Ba₂CdAs₂ in No. 44, (110) facet / ML-DFT-r2SCAN / E_surf: 0.59 J/m2
Y₃₆CrW₅O₇₂ in No. 2 / ML-DFT-r2SCAN / predicted band gap: 1.20 eV
amorphous Ta86Cu14 oxynitride with 25% N / ML-DFT-r2SCAN (remark: a learned potential made the glass) / total dielectric constant (electronic + ionic): 22.5
TiSiLaOxNy glass (Ti:Si:La = 59:35:6, O:N = 72:28) / ML-DFT-r2SCAN (remark: a learned potential made the glass) / formation energy E_f: -2.43 eV atom⁻¹
amorphous SiO2/HfO2 with an oxide layer of 75% Sc and 25% Sb / ML-DFT-r2SCAN (remark: a learned potential made the glass; this method failed a lab check; the HfO2 is largely crystalline) / change in threshold voltage: -0.206 V
SnS2 in Fd-3m, (210) surface / ML-DFT-r2SCAN / ionization potential (IP): 6.06 eV
VAu2 on ZnO(10-10) / ML-r²SCAN with HSE06 band edges (remark: this method failed a lab check) / Schottky barrier to the conduction band: -0.15 eV
BaIrSb in No. 198 / ML-r²SCAN+rVV10 / intraband plasma frequency: 2.20 eV
Yb₂SnTaO₆ in No. 12 / ML-DFT-r2SCAN / predicted band gap: 0.00 eV
ordered Zr₀.₅Hf₀.₅O₂ in No. 13, Hfᵢ / ML-DFT-HSE06 (remark: further charges may be stable) / trap level Et − Ev (1+/0): 4.72 eV
Ru (101̄1)/WS₂ monolayer / ML-r²SCAN+rVV10 / unrelaxed interfacial cleavage energy: 1.58 J/m2
ScIrSn in No. 62, (101) facet / ML-DFT-r2SCAN / work function Φ: 3.82 eV
BL TaSe₂ / ML-r²SCAN+rVV10 (remark: this method failed a lab check) / ideal work of separation: 0.359 J/m2
In0.3125Ga0.6875As0.9375Sb0.0625/GaAs0.5625Sb0.4375 on InP(001) / ML-HSE06 + spin-orbit coupling (remark: this method failed a lab check) / valence band lineup (In₀.₃₁₂₅Ga₀.₆₈₇₅As₀.₉₃₇₅Sb₀.₀₆₂₅ measured from GaAs₀.₅₆₂₅Sb₀.₄₃₇₅): -0.22 eV
Sc₂Ir₃Ge in No. 166, (0001) facet / an ML model of the study of adsorption in HSE06+D4 (starting from r²SCAN's structures) / E_ads(H) from HSE06+D4: -0.81 eV
ordered ZnSe₀.₈₇₅S₀.₁₂₅ in No. 216, Zn vacancy diffusion, ion charge: 2, path: the easiest / ML-r²SCAN on a learned potential's paths / migration energy ΔEm: 1.19 eV
Ti₃CO₈ in No. 10 / ML-DFT-HSE06 / ε(0): 50.4
InPO₄ (indium orthophosphate) in No. 150 / ML-r²SCAN+rVV10 / electron band mass: 0.48 m₀
ordered Sn₁.₅Si₀.₅Te in No. 139 / ML-DFT-r2SCAN / formation energy per atom: 0.00 eV atom⁻¹
crystalline Ir3Ni on amorphous ZrO2 with 7 O/nm² between them / ML-DFT-r2SCAN (remark: a learned potential made the glass; this method failed a lab check) / gate electrode EWF: 5.82 eV
monolayer BiOBr on PtTe2 / ML-r²SCAN+rVV10 / unrelaxed interfacial cleavage energy: 0.22 J/m2
CuMgTe₂ in No. 156 / ML-r²SCAN+rVV10 (remark: without LO-TO splitting) / highest Γ-point phonon frequency: 258 1/cm
Sn in Fd-3m, dilute Ge solute / ML-DFT-r2SCAN / heat of solution ΔH_sol from the pure element: 0.32 eV
Ca₉Y₄Ga₃Sn₂Au₆ in No. 6, (101) facet / ML-DFT-r2SCAN / work function Φ: 3.05 eV
crystalline Ru₃Ti–Al₂O₃ interface, with 4.5 interfacial O atoms per nm² / ML-DFT-r2SCAN (remark: a learned potential made the glass) / work of separation with slabs frozen at the interface geometry: 2.49 J/m2
Hf (101̄0)/HfSe₂ monolayer / ML-r²SCAN+rVV10 / unrelaxed interfacial cleavage energy: 1.98 J/m2
Hf2ZrO3 in P-62m / ML-r²SCAN, quasi-harmonic to first order / average linear CTE at room temperature (r2SCAN): 6.7 ×10⁻⁶ K⁻¹
Sr₂ZrTiN₄ in No. 129, (113) facet / ML-DFT-r2SCAN / ionization potential (IP): 3.18 eV
B₉H₁₂AuN₂O₇ in No. 2 / ML-DFT-HSE06 / predicted band gap: 4.76 eV
Ga₀.₈₁₂₅In₀.₁₈₇₅N/Ga₀.₁₂₅Al₀.₈₇₅N interface (substrate: GaN(0001)) / ML-HSE06 + spin-orbit coupling (remark: this method failed a lab check) / conduction band lineup (Al₀.₈₇₅Ga₀.₁₂₅N measured from In₀.₁₈₇₅Ga₀.₈₁₂₅N): 1.63 eV
Ge₃Sb₅Se₂₃Te₆₉ glass / ML-r²SCAN with HSE06's shift (remark: a learned potential made the glass; this method failed a lab check) / predicted Tauc gap: 0.59 eV
SrO (110)–CuZn (110) interface / ML-r²SCAN+rVV10 with HSE06 band edges / Schottky barrier to the conduction band: 1.69 eV